Estimated by a model fitted to DFT

Compound, Functional, Remark, Result
RuAl(110)/FeSi(110) interface, surrogate r2SCAN+rVV10, this method failed a lab check: work of separation, work of separation per unit area 4.73 J m-2
cubic La(100)/Zr5Si3(10-10) interface, surrogate r2SCAN+rVV10, -, work of separation per unit area 2.53 J m-2
ZrS(001)/YbIn(100) interface, surrogate r2SCAN+rVV10, -, work of separation per unit area 1.42 J m-2
Pt(100)/PtS(101) interface, surrogate r2SCAN+rVV10, this method failed a lab check: work of separation, work of separation per unit area 2.48 J m-2
C2/m MgV2O6(001) on Pnna BiTaO4(110), surrogate r2SCAN+rVV10, -, work of separation per unit area 1.58 J m-2
ScNi2(111)/Ag(100) interface, surrogate r2SCAN+rVV10, -, work of separation per unit area 2.6 J m-2
BaNbO3(111)/Ti3InN(100) interface, surrogate r2SCAN+rVV10, -, work of separation per unit area 2.28 J m-2
P63/mmc VP(10-10) on Fm-3m Al(110), surrogate r2SCAN+rVV10, -, work of separation per unit area 2.11 J m-2
GaP(110)/CdTe(110) interface, surrogate r2SCAN+rVV10, -, work of separation per unit area 0.59 J m-2
Nb2C(100)/ZnCl2(110) interface, surrogate r2SCAN+rVV10, this method failed a lab check: work of separation, work of separation per unit area 1.74 J m-2
Ca2PI(0001)/MnO(100) interface, surrogate r2SCAN+rVV10, -, work of separation per unit area 0.26 J m-2
Pm-3m TbZn(110) on P63/mmc MnTe(0001), surrogate r2SCAN+rVV10, this method failed a lab check: work of separation, work of separation per unit area 1.38 J m-2
Ni3Si(100)/IrF3(10-11) interface, surrogate r2SCAN+rVV10, this method failed a lab check: work of separation, work of separation per unit area 2.68 J m-2
CoAl(110) on HfO2(101) (tetragonal zirconia structure), surrogate r2SCAN+rVV10, this method failed a lab check: a work of adhesion's change between two substrates, interface separation energy 1.28 J m-2
NdZn(110)/orthorhombic BiVO4(010) interface, surrogate r2SCAN+rVV10, this method failed a lab check: work of separation, work of separation per unit area 1.99 J m-2
Ni(100)/tetragonal YSi2(001) interface, surrogate r2SCAN+rVV10, -, work of separation per unit area 4.16 J m-2
rhombohedral LaAlO3(11-20)/ThSiO4(110) interface, surrogate r2SCAN+rVV10, -, work of separation per unit area 2.11 J m-2
orthorhombic perovskite-type LaInO3(100) covered by Pt(001), surrogate r2SCAN+rVV10, this method failed a lab check: a work of adhesion's change between two substrates, interface separation energy 1.89 J m-2
BiO2(100)/RbLuO2(0001) interface, surrogate r2SCAN+rVV10, -, work of separation per unit area 0.95 J m-2
Fe(110)/Mg2NF(101) interface, surrogate r2SCAN+rVV10, this method failed a lab check: work of separation, work of separation per unit area 0.96 J m-2
FeAl6(111)/Na(110) interface, surrogate r2SCAN+rVV10, -, work of separation per unit area 1.04 J m-2
Cu2CdSiTe4(001)/SiC(100) (F-43m) interface, surrogate r2SCAN+rVV10, -, work of separation per unit area 2.22 J m-2
TiSi2(001) (Fddd)/AlAs(111)A interface, surrogate r2SCAN+rVV10, this method failed a lab check: work of separation, work of separation per unit area 1.54 J m-2
VN(100)/Th(111) interface, surrogate r2SCAN+rVV10, -, work of separation per unit area 2.47 J m-2
P-3m1 Sc2C(01-11) on I4/mmm HfH2(112), surrogate r2SCAN+rVV10, -, work of separation per unit area 2.57 J m-2
NbTe2(20-1)/LaCd(111) interface, surrogate r2SCAN+rVV10, -, work of separation per unit area 1.62 J m-2
rutile-type IrO2(101) covered by CuPd(110), surrogate r2SCAN+rVV10, "this method has passed no lab check, and failed one on pairs that react", interface separation energy 2.21 J m-2
TbMg(100)/RuP2(101) interface, surrogate r2SCAN+rVV10, this method failed a lab check: work of separation, work of separation per unit area 3.6 J m-2
V3S(100)/MgB2(10-11) interface, surrogate r2SCAN+rVV10, -, work of separation per unit area 3.28 J m-2
Pm-3m TmMg(110) on Pm-3m ErMg(111), surrogate r2SCAN+rVV10, -, work of separation per unit area 2.06 J m-2
TiRe(100)/InTe(100) interface, surrogate r2SCAN+rVV10, -, work of separation per unit area 2.86 J m-2
Pd7Se2(001)/Ge2ON2(100) interface, surrogate r2SCAN+rVV10, this method failed a lab check: work of separation, work of separation per unit area 2.3 J m-2